Surrogate-model predictions

Compound & Method & Remark & Work per unit area to separate the interface into two free surfaces [J/m²] \\
\hline
Pnma Mg2SiO4(101) on Pnma CuSbS2(001) & ML-estimated r2SCAN+rVV10 & - & 1.14 \\
Cmcm CrB(021) on Pm-3m MgPd(100) & ML-estimated r2SCAN+rVV10 & - & 4.31 \\
P-62m TaN(10-10) on Ccce AuSn4(001) & ML-estimated r2SCAN+rVV10 & - & 2.3 \\
NdPt$_{2}$(110) deposited on CaS(100) & ML-estimated r2SCAN+rVV10 & this method failed a lab check: work of separation & 1.3 \\